Estimated by a model fitted to DFT

Within ML-HSE06, the first-neighbour pair formed by Li substituting for Hf and the Y-on-Hf substitution in monoclinic HfO2 is found to have a binding energy (attraction positive) for Li_Hf(-3) + Y_Hf(-1) → Li_Hf–Y_Hf(-4) of -0.45 eV.